Values estimated by a neural network for known or invented materials (not calculations):

ML-r²SCANh gives As₄GeMnSnZn (I4̄, No. 82) (remark: without LO-TO splitting) a highest optical phonon frequency at Γ of 263 cm-1.